# Predictions of a model fitted to DFT for possibly hypothetical materials

Calculations on BP(100) covered by MgH₂(100) with ML-r2SCAN+rVV10 with HSE06 band edges yield a valence band step from BP to MgH₂ of -2.30 eV.